| crystal | space group | system | method | remark | result |
|---|---|---|---|---|---|
| copper tin vanadium sulfide (CuSnVS<sub>4</sub>) | Imma, #74 | - | ML-r²SCAN+rVV10 | - | mass-specific isochoric heat capacity at 298 K 0.434 J g⁻¹ K⁻¹ |
| Ba5Sr2Sc | Fmm2 | - | ML-DFT-r2SCAN | - | D(E<sub>F</sub>) 0.87 per eV per atom |
| Ag2MgMnTe2S2 | Fmm2 | - | ML-r²SCAN+rVV10 | - | volume-normalised absorption cross-section of a small spherical particle in water over 700–1350 nm 10.3 μm²/μm³ |
| potassium lithium manganese hydride (KLiMnH<sub>9</sub>) | Pnma, #62 | - | ML-DFT-r2SCAN | - | vibrational free energy at 200 K 163.9 meV/atom |
| titanium gold arsenide (TiAu<sub>6</sub>As<sub>2</sub>) | Fmmm, #69 | - | ML-DFT-r2SCAN | - | D(E<sub>F</sub>) 0.361 per eV per atom |
| bismuth pyrotitanate (Bi<sub>2</sub>Ti<sub>2</sub>O<sub>7</sub>) | C2/m, #12 | Mo<sub>Ti</sub> center, under the most favorable growth conditions for the defect | ML-r²SCAN with HSE06 band edges | further charges may be stable | formation energy at the VBM for charge state +1 -1.72 eV |
| Sr<sub>2</sub>Nb<sub>2</sub>O<sub>7</sub>(010) covered by In(101) | - | - | ML-r²SCAN+rVV10 | - | potential step due to the interface dipole 0.21 eV |
| Li<sub>2</sub>SrGeTe<sub>4</sub> | Pnma, #62 | - | ML-r²SCAN+rVV10 | - | Young's modulus 34.9 GPa |